Surrogate-model predictions

Task: estimate the ML-predicted HSE result for La on Zr's site next to interstitial K in monoclinic ZrO2 [P21/c].
Answer: binding energy of the complex (energy released on pairing) for neutral pair from neutral constituents 4.78 eV

Task: estimate the ML-estimated HSE result for the complex formed by a Si substitutional and interstitial Be in diamond (carbon).
Answer: binding energy of the complex (energy released on pairing) for Si_{C}^{0} + Be_{i}^{+1} ⇌ (Si_{C}–Be_{i})^{+1} -0.11 eV

Task: estimate the ML-predicted HSE result for the complex formed by La substituting for W and Se substituting for S in 2H-tungsten disulphide [P63/mmc].
Answer: binding energy of the complex (energy released on pairing) for La_{W}^{-1} + Se_{S}^{0} ⇌ (La_{W}–Se_{S})^{-1} -0.05 eV

Task: estimate the ML-HSE result for the complex formed by a C-on-Si antisite defect and Sn substituting for Si in 4H-silicon carbide [P63mc].
Answer: binding energy of the complex (energy released on pairing) for C_{Si}^{0} + Sn_{Si}^{0} ⇌ (C_{Si}–Sn_{Si})^{0} 0.19 eV

Q: What does ML-HSE give for interstitial Na next to interstitial vanadium (V, which isn't a vacancy) in HfO2 [Pca21]?
A: The binding energy of the complex (energy released on pairing) for Na_{i}^{+1} + vanadium_{i}^{+1} ⇌ (Na_{i}–vanadium_{i})^{+2} is -0.02 eV.

Task: estimate the estimated HSE result for the complex formed by As substituting for F and S substituting for F in fluorite calcium fluoride.
Answer: binding energy of the complex (energy released on pairing) for As_{F}^{0} + S_{F}^{-1} ⇌ (As_{F}–S_{F})^{-1} 2.24 eV

Q: What does estimated HSE give for the complex formed by Li substituting for Al and an O self-interstitial in alpha-aluminum oxide?
A: The binding energy of the complex (energy released on pairing) for Li_{Al}^{-2} + O_{i}^{0} ⇌ (Li_{Al}–O_{i})^{-2} is 0.63 eV.

Q: What does surrogate HSE give for the complex formed by interstitial Cu and interstitial Mn in silicon (Si)?
A: The binding energy of the complex (energy released on pairing) for Cu_{i}^{0} + Mn_{i}^{0} ⇌ (Cu_{i}–Mn_{i})^{0} is 0.87 eV.

Task: estimate the surrogate HSE result for interstitial Li next to interstitial O in β-Ga2O3 [C2/m].
Answer: binding energy of the complex (energy released on pairing) for neutral pair from neutral constituents 1.56 eV

Q: What does estimated HSE give for La on Al's site next to Ta on Al's site in wurtzite AlN [P63mc]?
A: The binding energy of the complex (energy released on pairing) for La_{Al}^{0} + Ta_{Al}^{-2} ⇌ (La_{Al}–Ta_{Al})^{-2} is 0.6 eV.

Q: What does ML-estimated HSE give for the complex formed by Sc substituting for In and a vacant In site in cubic indium(III) oxide?
A: The binding energy of the complex (energy released on pairing) for neutral pair from neutral constituents is 0.28 eV.

Q: What does ML-HSE give for the complex formed by C substituting for O and interstitial Fe in α-quartz silicon dioxide [P3221]?
A: The binding energy of the complex (energy released on pairing) for C_{O}^{0} + Fe_{i}^{0} ⇌ (C_{O}–Fe_{i})^{0} is 2.74 eV.

Q: What does ML-HSE give for the complex formed by C substituting for Si and Fe substituting for Si in β-silicon nitride?
A: The binding energy of the complex (energy released on pairing) for C_{Si}^{0} + Fe_{Si}^{-2} ⇌ (C_{Si}–Fe_{Si})^{-2} is 0.75 eV.

Task: estimate the ML-predicted HSE result for Ca on Sn's site next to Ni on Sn's site in rutile SnO2 [P42/mnm].
Answer: binding energy of the complex (energy released on pairing) for Ca_{Sn}^{-2} + Ni_{Sn}^{-1} ⇌ (Ca_{Sn}–Ni_{Sn})^{-3} -0.39 eV

Q: What does ML-HSE give for Ge on In's site next to Mn on In's site in zinc-blende InP [F-43m]?
A: The binding energy of the complex (energy released on pairing) for Ge_{In}^{+1} + Mn_{In}^{-1} ⇌ (Ge_{In}–Mn_{In})^{0} is 0.29 eV.

Task: estimate the ML-HSE result for the complex formed by interstitial F and a N self-interstitial in gallium(III) nitride (GaN).
Answer: binding energy of the complex (energy released on pairing) for F_{i}^{+1} + N_{i}^{+1} ⇌ (F_{i}–N_{i})^{+2} 1.69 eV

Task: estimate the estimated HSE result for the complex formed by Ge substituting for Ti and S substituting for O in rutile titania [P42/mnm].
Answer: binding energy of the complex (energy released on pairing) for Ge_{Ti}^{0} + S_{O}^{0} ⇌ (Ge_{Ti}–S_{O})^{0} 0.16 eV

Task: estimate the ML-estimated HSE result for the complex formed by Hf substituting for Ga and Sn substituting for Ga in gallium(III) arsenide (GaAs).
Answer: binding energy of the complex (energy released on pairing) for Hf_{Ga}^{+1} + Sn_{Ga}^{+1} + 2 e⁻ ⇌ (Hf_{Ga}–Sn_{Ga})^{0} -0.26 eV

Q: What does ML-HSE give for Be on Si's site next to Be on Zr's site in ZrSiO4 [I41/amd]?
A: The binding energy of the complex (energy released on pairing) for Fermi level in the middle of the gap is -1.2 eV.

Q: What does ML-estimated HSE give for the complex formed by Si substituting for Ge and Ti substituting for Ge in quartz-type germania?
A: The binding energy of the complex (energy released on pairing) for neutral pair from neutral constituents is 0.01 eV.

Q: What does ML-HSE give for Cl on N's site next to a vacancy of Si in Si2N2O [Cmc21]?
A: The binding energy of the complex (energy released on pairing) for neutral pair from neutral constituents is 7.62 eV.

Task: estimate the surrogate HSE result for the complex formed by Sc substituting for In and Sc substituting for In in CuAu-type GaInAs2 (ordered alloy).
Answer: binding energy of the complex (energy released on pairing) for Sc_{In}^{0} + Sc_{In}^{0} ⇌ (Sc_{In}–Sc_{In})^{0} -0.03 eV

Task: estimate the ML-estimated HSE result for the complex formed by Ga substituting for As and interstitial F in aluminum arsenide (AlAs).
Answer: binding energy of the complex (energy released on pairing) for neutral pair from neutral constituents 1.22 eV

Task: estimate the ML-predicted HSE result for the complex formed by Ti substituting for Hf and interstitial Be in hafnon (hafnium orthosilicate).
Answer: binding energy of the complex (energy released on pairing) for Fermi level at the conduction band minimum -0.23 eV